1. VFeGe2Bi2O6 [P63/m]: ML-r²SCAN+U predicted E_g^dir 0.88 eV
2. Pb3Se2S4 [#5]: ML-HSE06+D3 magnetic moment per atom 0.000 μB/atom
3. Zn2SO4 [C2/c]: ML-r2SCAN ionic contribution to the dielectric constant 6.2
4. tetragonal Cs2HgO2(101)/cubic calcium fluoride (110) interface, lattice match 2: ML-r²SCAN+rVV10 with HSE06 band edges conduction band offset of Cs2HgO2 with respect to CaF2 -2.76 eV